{"compound": "a-HfO2/crystalline TaTiC2 interface", "method": "ML-r²SCAN", "remark": "a learned potential made the glass; this method failed a lab check", "effective workfunction Φ_eff [eV]": 4.07}
{"compound": "a-ZrO2/crystalline Nb3Au interface", "method": "ML-r²SCAN", "remark": "a learned potential made the glass; this method failed a lab check", "effective workfunction Φ_eff [eV]": 3.78}
{"compound": "a-ZrO2/Re3Ta interface", "method": "ML-r²SCAN", "remark": "a learned potential made the glass; this method failed a lab check", "effective workfunction Φ_eff [eV]": 4.10}
{"compound": "BaTa on amorphous ZrO2", "method": "ML-r²SCAN", "remark": "a learned potential made the glass; this method failed a lab check", "effective workfunction Φ_eff [eV]": 3.53}
{"compound": "a-HfO2/Pd3Sr interface, interfacial oxygen 2 nm⁻²", "method": "ML-r²SCAN", "remark": "a learned potential made the glass; this method failed a lab check", "effective workfunction Φ_eff [eV]": 4.50}
{"compound": "a-Al2O3/La3Zr interface, interfacial oxygen 2 nm⁻²", "method": "ML-r²SCAN", "remark": "a learned potential made the glass; this method failed a lab check", "effective workfunction Φ_eff [eV]": 3.31}
{"compound": "a-ZrO2/crystalline Tc3Ta interface, interfacial oxygen 2 nm⁻²", "method": "ML-r²SCAN", "remark": "a learned potential made the glass; this method failed a lab check", "effective workfunction Φ_eff [eV]": 4.14}
{"compound": "a-HfO2/Cd3Mo interface, interfacial oxygen 2 nm⁻²", "method": "ML-r²SCAN", "remark": "a learned potential made the glass; this method failed a lab check", "effective workfunction Φ_eff [eV]": 4.31}